Rough figures, taken from calculations and perturbed at random.

Within the approximate r²SCAN+rVV10 with HSE06 band edges approximation, the conduction band offset ΔE_c (positive if lower in PtSTe) for ScOBr on PtSTe takes the value about 0.7 eV.
The conduction band offset ΔE_c (positive if lower in InSe) for the 2D heterostructure Bi2Se3/InSe, according to approximate r²SCAN+rVV10 with HSE06 band edges, is about -0.97 eV.
For a system consisting of the 2D heterostructure BiITe/ZrSSe, the approximate r²SCAN+rVV10 with HSE06 band edges conduction band offset ΔE_c (positive if lower in ZrSSe) is 0.63 eV.
The approximate r²SCAN+rVV10 with HSE06 band edges value of the conduction band offset ΔE_c (positive if lower in MoSeS) for the 2D heterostructure WTe2/MoSeS is about 0.69 eV.
What does approximate r²SCAN+rVV10 with HSE06 band edges give for the conduction band offset ΔE_c (positive if lower in PtSeTe) of the 2D heterostructure MoTeSe/PtSeTe? -0.17 eV.
Applied to the 2D heterostructure YOBr/WSi2N4, approximate r²SCAN+rVV10 with HSE06 band edges gives the conduction band offset ΔE_c (positive if lower in WSi2N4) as about 1.0 eV.
In the approximate r²SCAN+rVV10 with HSE06 band edges description of the 2D heterostructure InOCl/SiH, the conduction band offset ΔE_c (positive if lower in SiH) is about -1.9 eV.
The entry for the 2D heterostructure GaGeTe/BiI3 records the approximate r²SCAN+rVV10 with HSE06 band edges conduction band offset ΔE_c (positive if lower in BiI3) as about 0.3 eV.
The short answer is that the approximate r²SCAN+rVV10 with HSE06 band edges conduction band offset ΔE_c (positive if lower in Mo0.25W0.75Se2) for the 2D heterostructure MgBr2/W0.75Mo0.25Se2 is 0.95 eV.
[approximate r²SCAN+rVV10 with HSE06 band edges] The conduction band offset ΔE_c (positive if lower in MoSSe) for the 2D heterostructure Bi2Te3/MoSSe is about -1.4 eV.
If approximate r²SCAN+rVV10 with HSE06 band edges is used for the 2D heterostructure BN/CH, the resulting conduction band offset ΔE_c (positive if lower in CH) is -0.07 eV.
For a system consisting of the 2D heterostructure PbBi2Te4/HfS3, the approximate r²SCAN+rVV10 with HSE06 band edges conduction band offset ΔE_c (positive if lower in HfS3) is about -0.37 eV.
With approximate r²SCAN+rVV10 with HSE06 band edges, the conduction band offset ΔE_c (positive if lower in MoO3) for the 2D heterostructure SnS2/MoO3 is about 1.6 eV.
Applied to the 2D heterostructure SnS/GaSe, approximate r²SCAN+rVV10 with HSE06 band edges gives the conduction band offset ΔE_c (positive if lower in GaSe) as 0.2 eV.
The approximate r²SCAN+rVV10 with HSE06 band edges value of the conduction band offset ΔE_c (positive if lower in InOBr) for the 2D heterostructure BiOCl/InOBr is about -0.55 eV.
For the conduction band offset ΔE_c (positive if lower in In2Se3-oct) for the 2D heterostructure MoSeTe/In2Se3-oct (remark: unreliable, as it has next to no gap), the approximate r²SCAN+rVV10 with HSE06 band edges value is about 1.35 eV.
Approximate r²SCAN+rVV10 with HSE06 band edges puts the conduction band offset ΔE_c (positive if lower in HfSeS) for the 2D heterostructure LaOCl/HfSeS at 1.96 eV.
